Estimated by a model fitted to DFT

Task: estimate the ML-estimated HSE06 result for the Nb_Hf substitutional defect and substitutional Zr on the Hf site side by side in monoclinic HfO2 (remark: shallow levels aren't counted).
Answer: ε(+1/0) − E_V 3.75 eV